Source of all values: a machine-learned model estimating the named method's output, not calculations or measurements. Some random noise has been added.

Going by surrogate HSE06, the pair binding energy for Te occupying one O site next to the Te_O substitutional defect in La2O3 (remark: all defects neutral) should be about -1.00 eV.
The surrogate HSE06 result for the binding energy (energy released when two neutral defects form a neutral pair) of As on the N sublattice and an interstitial Al atom side by side in BN (F-43m) is about 0.3 eV.
This section concerns the V_Be defect paired with the Ru-on-Be substitution at nearest-neighbour distance in wurtzite BeO, whose binding energy (energy released when two neutral defects form a neutral pair) in surrogate HSE06 is about 8.16 eV.
Within the surrogate HSE06 approximation, the binding energy (separated minus paired, all defects neutral) for one Ta atom adsorbed on the sheet next to the Nb adatom in monolayer MoSe2 takes the value 1.89 eV.
Method: surrogate HSE06; property: pair stabilization energy (energy saved by combining two neutral defects into a neutral complex); structure: the Zr_i defect and Al occupying one Ga site on neighbouring sites in GaSb (F-43m); value: 0.4 eV.
